Estimates for ideal, clean interfaces

Cmc2₁ MoP₂ (010) on an I-42d AgGaTe₂ (101) substrate by ML-estimated r2SCAN+rVV10 (remark: this method failed a lab check: work of separation) => work of separation 0.62 J/m²
P6₃/mmc Zr₂InN (0001) on a R-3m KLaO₂ (10-14) substrate by ML-estimated r2SCAN+rVV10 (remark: this method failed a lab check: work of separation) => work of separation 0.77 J/m²
Si-terminated caesium chloride-structured RuSi (111)–Pb (001) interface by ML-estimated r2SCAN+rVV10 (remark: this method has passed no lab check, and failed one on pairs that react) => work of separation 1.36 J/m²
P63/mmc Mg(10-10) on P213 CoSi(110) by ML-estimated r2SCAN+rVV10 => work of separation 2 J/m²
Pm-3n W(111) on Fm-3m Ac(111) by ML-estimated r2SCAN+rVV10 => work of separation 3.38 J/m²
Pnma IrSi (011) on a Pnma IrGe (011) substrate by ML-estimated r2SCAN+rVV10 => work of separation 3.78 J/m²
Mn5Si3-structured Ti₅Si₃ (10−10)–La (001) interface by ML-estimated r2SCAN+rVV10 (remark: this method has passed no lab check, and failed one on pairs that react) => work of separation 2.42 J/m²
Pnma Ru₂Si (010) on a R-3 ZnPtF₆ (01-12) substrate by ML-estimated r2SCAN+rVV10 (remark: this method failed a lab check: work of separation) => work of separation 1.22 J/m²